Machine-learning estimates for materials that may not exist (not calculations):

ML-r²SCAN+rVV10 run on scandium zinc barium oxide glass (Sc0.62Zn0.25Ba0.13O1.31) (remark: a learned potential made the glass) finished: E-modulus = 102 GPa
ML-r²SCAN+rVV10 with HSE06 band edges run on LaTe(100) deposited on NdOCl(001) (remark: this method failed a lab check; 4f levels left out) finished: electron Schottky barrier = 0.7 eV
ML-r²SCAN with hybrid band edges run on amorphous Si0.6Ti0.4O1.71N0.19 on GaN (remark: a learned potential made the glass; this method failed a lab check) finished: conduction band offset (Si0.6Ti0.4O1.71N0.19 minus GaN) = 1.7 eV
ML-r2SCAN meta-GGA run on amorphous Y42Ta39La19 oxynitride with 40% N (remark: a learned potential made the glass) finished: predicted band gap including tail states = 2.9 eV
ML-r2SCAN meta-GGA run on a-SiO2/(Be,U)Ox/a-HfO2 (Be:U = 50:50 in the interlayer) (remark: a learned potential made the glass; this method failed a lab check; the HfO2 is largely crystalline) finished: ΔVT = -0.06 V
ML-HSE06 hybrid DFT run on amorphous As54La46 oxynitride with 20% N (remark: a learned potential made the glass) finished: predicted band gap including tail states = 3.9 eV
ML-r2SCAN meta-GGA run on Zn2Ru5Mg4 (P2/m) finished: enthalpy of formation = 0.0 eV atom⁻¹
ML-r²SCAN with HSE06 band edges run on aktashite (Hg3Cu6As4S12), Se_As, in the growth regime where the defect forms most readily (remark: further charges may be stable) finished: defect formation energy E^f for a mid-gap Fermi level = 1.6 eV